Cs2Tl8LuAl9Ti10O40 (P-4) was studied in ML-HSE, where its optical permittivity ε_opt equals 3.21.
Ba0.5Sr0.5Zr0.25Hf0.75O3/SrHfO3 on LaScO3(001) was studied in an ML model of a dielectric-dependent hybrid with spin–orbit coupling (remark: this method failed a lab check), where its CBM of SrHfO₃ relative to Ba₀.₅Sr₀.₅Zr₀.₂₅Hf₀.₇₅O₃ equals 0.49 eV.
The (311) surface of LiZnP (F-43m) was studied in ML-r2SCAN+rVV10, where its ionisation energy equals 3.99 eV.
A neutral Sr vacancy defect in orthorhombic Sr₂Ga₅Pd₅ (Cmm2, No. 35) (Sr-rich conditions) was studied in ML-r²SCAN, where its energy of formation equals 2.96 eV.
Within ML-r2SCAN with HSE06 band edges, Fe on Ga's site in ZnGa2Se4 (I-4) (remark: further charges may be stable) is found to have an acceptor ionization energy (0/1−) of 1.49 eV.
A neutral La vacancy defect in orthorhombic La₈Sn₃Sb₂S₂ (Cccm, No. 66) (La-rich conditions) was studied in ML-r²SCAN, where its energy of formation equals 2.22 eV.
Within ML-r2SCAN+rVV10, monoclinic Cs₃B₃Te₂Se₄ (C2/c, No. 15) is found to have an estimated VBM–CBM gap of 2.06 eV.
trigonal Mn₂SnF₆ (P3̄1m, No. 162) was studied in ML-r2SCAN+U, where its hole eff. mass equals 2.43 mₑ.
rhombohedral Y₃LuTe₆ (R3, No. 146) was studied in ML-HSE, where its estimated VBM–CBM gap equals 1.86 eV.
Within ML-r2SCAN+rVV10, the (1 0 1) surface plane of orthorhombic LiMg₂BiTe (I2₁2₁2₁, No. 24) is found to have an E_surf of 0.50 J/m2.
Within ML-r2SCAN with HSE06 band edges, YIn/SiGe(110) (remark: this method failed a lab check) is found to have a φ_Bn of 0.60 eV.
Within ML-HSE06 with spin–orbit coupling, a MgₓZn₁₋ₓO (x = 0.125)/CdₓZn₁₋ₓO (x = 0.0625) heterostructure, (101̄0) orientation, at the in-plane lattice constant of ZnO (remark: this method failed a lab check) is found to have a CBM of Cd₀.₀₆₂₅Zn₀.₉₃₇₅O relative to Mg₀.₁₂₅Zn₀.₈₇₅O of -0.30 eV.
spinel MgSc₂Te₄ (for T = 300 K) was studied in ML-r2SCAN+rVV10, where its lattice thermal conductivity without isotope scattering equals 4.2 W/m-K.
Within ML-HSE, the (112̄0) surface plane of rhombohedral tin niobate (R3, No. 146) (from the bulk band edges) is found to have an ionisation energy of 7.11 eV.
Sn vacancy (Vac_Sn) diffusion in orthorhombic SnZrO₃ (Pbam, No. 55) (ion charge: 2, path: the easiest) was studied in ML-r2SCAN on a learned potential's paths, where its diffusion barrier equals 1.90 eV.
Within ML-r²SCAN, a neutral Mo vacancy defect in monoclinic zinc molybdenum oxide (P2/c, No. 13) (Mo-rich conditions) is found to have an energy of formation of 12.78 eV.
monoclinic LiGe₃SbS₅ (Cm, No. 8) was studied in ML-r²SCAN, where its ε_∞ (r2SCAN) equals 10.7.
R-3m As(0001) on R-3m YOF(0001) was studied in ML-r2SCAN+rVV10 (remark: this method failed a lab check), where its work of separation per unit area equals 0.27 J/m2.
Within ML-HSE, monoclinic KRb₂GaO₃ (C2/m, No. 12) is found to have an estimated VBM–CBM gap of 4.12 eV.
KSbO3/Ba0.5Pb0.5TiO3 on LaGaO3(001) was studied in an ML model of a dielectric-dependent hybrid with spin–orbit coupling (remark: this method failed a lab check), where its VBM of KSbO₃ relative to Ba₀.₅Pb₀.₅TiO₃ equals -1.48 eV.
Within ML-r²SCAN, rhombohedral ScFe₄Zr₅ (R3̄m, No. 166) is found to have an estimated VBM–CBM gap of 0.00 eV.
Within ML-r2SCAN+rVV10 with HSE06 band edges, orthorhombic Ag₂O₃(010) grown on orthorhombic BaMgF₄(010) is found to have a VBM of Ag₂O₃ relative to BaMgF₄ of 2.51 eV.
a GaAs/GaP₁₋ₓSbₓ (x = 0.3125) heterostructure, (110) orientation, at the in-plane lattice constant of GaAs was studied in ML-HSE06 with spin–orbit coupling (remark: this method failed a lab check), where its VBM of GaAs relative to GaP₀.₆₈₇₅Sb₀.₃₁₂₅ equals -0.16 eV.
a PbZrₓHf₁₋ₓO₃ (x = 0.5)/LaAlₓLu₁₋ₓO₃ (x = 0.25) heterostructure, (001) orientation, at the in-plane lattice constant of SrTiO₃ was studied in an ML model of a dielectric-dependent hybrid with spin–orbit coupling (remark: this method failed a lab check), where its CBM of LaAl₀.₂₅Lu₀.₇₅O₃ relative to PbZr₀.₅Hf₀.₅O₃ equals 3.07 eV.